# Predictions of a model fitted to DFT for possibly hypothetical materials (not first-principles results)

Calculations on PdZrO3 in P4/mmm, No. 123 with ML-r²SCAN yield a Debye characteristic temperature from the first moment of the phonon spectrum of 646 K.

Calculations on Cs3Ba2Fe8F28 in P21, No. 4 with ML-r2SCAN+U yield a Debye characteristic temperature from the first moment of the phonon spectrum of 463 K.

With ML-r²SCAN, we obtain for TmCrO4Cl in P-1, No. 2 a Debye characteristic temperature from the first moment of the phonon spectrum of 683 K.

Calculations on Bi2CdMnO6 in C2/c, No. 15 with ML-r2SCAN+U yield a Debye characteristic temperature from the first moment of the phonon spectrum of 576 K.

Calculations on Cu2RhI6 in Pnnm, No. 58 with ML-r²SCAN yield a Debye characteristic temperature from the first moment of the phonon spectrum of 195 K.

With ML-r2SCAN+rVV10, we obtain for KPd2Se3 in R-3m, No. 166 a Debye characteristic temperature from the first moment of the phonon spectrum of 284 K.

Calculations on EuAl2Se4 in Cccm with ML-r2SCAN+rVV10 yield a Debye characteristic temperature from the first moment of the phonon spectrum of 347 K.

With ML-r²SCAN, we obtain for VGa15Bi8P8 in C2, No. 5 a Debye characteristic temperature from the first moment of the phonon spectrum of 340 K.

With ML-r²SCAN, we obtain for BaNi2O2 in I41/amd, No. 141 a Debye characteristic temperature from the first moment of the phonon spectrum of 500 K.

With ML-r²SCAN, we obtain for InGeSeS in P42/mmc, No. 131 a Debye characteristic temperature from the first moment of the phonon spectrum of 250 K.

Calculations on MgAs2O6 in P-31m, No. 162 with ML-r²SCAN yield a Debye characteristic temperature from the first moment of the phonon spectrum of 877 K.

Calculations on Tl5CdSe2Cl3O14 in Pna21 with ML-r²SCAN yield a Debye characteristic temperature from the first moment of the phonon spectrum of 604 K.